Sr2YAlCr2O7 in Ima2, No. 46 by ML-HSE06 hybrid DFT → predicted band gap 2.77 eV
Mg4SnAs2Se3 in I-4m2 by ML-HSE06 hybrid DFT → predicted band gap 1.50 eV
BaSr16Mn3Te8O39 in Cmc21, No. 36 by ML-HSE06 hybrid DFT → predicted band gap 2.76 eV
Ge14H13LiO2 in P-1, No. 2 by ML-HSE06 hybrid DFT → predicted band gap 1.89 eV
Si6H8O4 in P1, No. 1 by ML-HSE06 hybrid DFT → predicted band gap 4.41 eV
Sr3Te3Rh2O12 in P21/c, No. 14 by ML-GW (G0W0 from r2SCAN) → predicted band gap 3.01 eV
BaCaAg2O2F2 in C2/m, No. 12 by ML-HSE06 hybrid DFT → predicted band gap 3.04 eV
LiAg4Zn7In4Te16 in I-4, No. 82 by ML-HSEsol → predicted band gap 0.00 eV
Sr3Y3SnSe6F7 in Cmce, No. 64 by ML-HSE06 hybrid DFT → predicted band gap 1.85 eV
Sr8Mn15BeP16 in P1, No. 1 by ML-HSE06 hybrid DFT → predicted band gap 1.12 eV
Rb2YInCl6 in P21/c, No. 14 by ML-HSE06 hybrid DFT → predicted band gap 4.33 eV
CsSbCl3 in Pm-3m, No. 221 by ML-HSE06 hybrid DFT → predicted band gap 0.00 eV
Pt(PO4)(OH) in P-1, No. 2 by ML-HSE06 hybrid DFT → predicted band gap 3.14 eV
Na3BeSnP3 in R-3m by ML-GW (G0W0 from r2SCAN) → predicted band gap 1.50 eV
CsLiBrF in Cmcm, No. 63 by ML-HSE06 hybrid DFT → predicted band gap 6.29 eV
K3InF6 in P21/c, No. 14 by ML-HSE06 hybrid DFT → predicted band gap 7.75 eV
NaLi5S3 in Imm2, No. 44 by ML-HSE06 hybrid DFT → predicted band gap 4.35 eV
Zn4GeAs4 in P-43m, No. 215 by ML-HSE06 hybrid DFT → predicted band gap 0.00 eV
Ag2CdGeO4 in Fmm2 by ML-HSE06 hybrid DFT → predicted band gap 0.98 eV
Ag3GeAsPb4S9 in I4/mmm, No. 139 by ML-HSE06 hybrid DFT → predicted band gap 0.17 eV
Cs5CuP2 in P63/mmc by ML-GW (G0W0 from r2SCAN) → predicted band gap 1.04 eV
TiH14C16SO8 in C2/m, No. 12 by ML-HSE06 hybrid DFT → predicted band gap 2.80 eV
KLiBi2Si4N8 in Pca21 by ML-HSE06 hybrid DFT → predicted band gap 2.67 eV
Sn2CuUS5 in Cmc21, No. 36 by ML-HSE06 hybrid DFT → predicted band gap 1.00 eV
HfSi23O48 in R32, No. 155 by ML-HSE06 hybrid DFT → predicted band gap 7.10 eV
K3InCl4 in Cmmm, No. 65 by ML-HSE06 hybrid DFT → predicted band gap 4.31 eV
Ra3Au2H8 in R-3m by ML-HSE06 hybrid DFT → predicted band gap 2.72 eV
Tl3GeMoP3H6O16 in P-1, No. 2 by ML-HSE06 hybrid DFT → predicted band gap 2.99 eV
NiSn2F6 in Amm2 by ML-DD-r2SCANH with spin-orbit coupling → predicted band gap 5.69 eV
Tl2ZrSiO5 in P21/c, No. 14 by ML-HSE06 hybrid DFT → predicted band gap 3.58 eV
AgHg2GaS4 in I-4, No. 82 by ML-HSE06 hybrid DFT → predicted band gap 1.14 eV
Ba3GaSb in C2/m, No. 12 by ML-HSE06 hybrid DFT → predicted band gap 0.00 eV